Estimates for ideal, clean interfaces

La(001) deposited on YSi(010) (CrB structure) was studied in ML-predicted r2SCAN+rVV10 (remark: this method has passed no lab check, and failed one on pairs that react), where its work of separation equals 1.71 J/m².
Within ML-predicted r2SCAN+rVV10, Hf5Ge3(0001)/BaF2(111) (remark: this method failed a lab check: work of separation) is found to have a work of separation of 1.39 J/m².